Estimates, from a fitted model

ML-estimated band gap [electron volts]
In4.99CuSn0.01Se8 (P-42m), 1.11
CaMo3O10, 3.30
MgZrSe₂S, 1.92
Cu₂NCl₀.₈₄Br₀.₁₆, 2.11
PbTe₀.₄₃₆₅O₀.₀₁₃₅Se₀.₃₅S₀.₂, 0.35
ReAg₁₈As₃Br₃O₁₇, 1.93
Rb₂NbCuTe₄, 1.44
LiPO2, 6.34
Sr₂DyO₂Cu₂Se₂, 2.35
ScCuTe₂, 0.54
CaEu6Si3B6H2O26, 3.64
Al₃In₂Ga₂Ag₃S₁₂, 2.65
Sb₄Cl₂O₄.₉S₀.₁, 3.02
KCl₀.₈₅N₀.₁₅, 2.71
MgRu0.7C0.3O3, 1.38
Cs₀.₉₅Mg₀.₀₅Ge₁.₉₄Ga₀.₀₆N₃, 3.18
MnFeGe₂O₆, 2.68
Y₀.₇₈₀₁Gd₀.₀₁₅₉Bi₀.₁₉₉Eu₀.₀₀₅PO₄, 5.30
Pd₀.₈Pt₀.₂SeS, 0.62
GdTb3Se6, 1.30
Cu₂ZnSn₀.₉₁Ge₀.₀₉S₄, 1.54
Rb₂Fe(TeO₃)₂, 2.73
MgHgSn₂As₃.₉₄P₀.₀₆, 0.39
SNbK2, 1.45